Calculated results with some random noise added

- ordered Hf0.5Zr0.5O2 (space group Pc), N_O center, alloy with ordered site occupancy: approximate hybrid DFT (HSE06) (2+/+) thermodynamic transition level below the conduction band edge 4.18 eV